## Sc2BeS4 [No. 227]
ML-DFT-r2SCAN results
F_vib(1000 K): -273 meV per atom